# Surrogate-model predictions (not calculations)

According to ML-r²SCAN+U, CuMnO(CrO₄) (Pnma, #62) has a rigidity modulus of 48.6 GPa.